Neural-network predictions for materials that may not exist (not calculations)

We ran ML-DFT (r2SCAN) on Al3Si7Bi3PdS21 (R3, rhombohedral) and found that its magnetic moment is 0.001 μB/atom.

When K3Ir6Ge5Si (P-6m2) is calculated with ML-DFT (r2SCAN), the rms Fermi velocity is 4.80 ×10⁵ m/s.

When MnFe3SeS3O16 (P-1) is calculated with ML-r2SCAN+U shifted to the HSE06 gap, the estimated onset above band gap is 0.069 eV.

When InGa3S6 (P-1) is calculated with ML-DFT (r2SCAN), the electron Frohlich coupling is 0.93.

When C17H23Br2N3S2Ca (P1, triclinic) is calculated with ML-r2SCAN+rVV10, the estimated least direct gap slope with log volume is 0.25 eV.

When BaSrHfS4 (I4mm) is calculated with ML-r2SCAN+rVV10 shifted to the HSE06 gap, the refractive index at long wavelengths is 2.44.

When La2InBi (Cmcm) is calculated with ML-r2SCAN+rVV10, the states at Fermi level with spin-orbit coupling is 0.459 per eV per atom.

When ordered Ba0.5Ca1.5Mg (P4/mmm, tetragonal) is calculated with ML-DFT (r2SCAN), the daylight through a 10 nm film is 49.5 %.